Estimates from a network trained on simulations (not calculations).

## tetragonal Au<sub>4</sub>Ge<sub>5</sub>Pd<sub>6</sub>Ti<sub>5</sub> (#82)
ML-DFT-r2SCAN results
estimated VBM–CBM gap: 0.10 eV